# Properties predicted by machine learning for known or invented materials

Q: What does ML-r2SCAN+rVV10 give for R-3c Fe2O3(0001) on Fddd RuGa2(010) (remark: this method failed a lab check)?
A: The ideal work of separation is 1.9 J m-2.

Q: What does ML-r2SCAN+rVV10 give for HfO2(110) (Fm-3m) on Cd2GeAs4(001) (Pnma) (remark: this method failed a lab check)?
A: The ideal work of separation is 0.7 J m-2.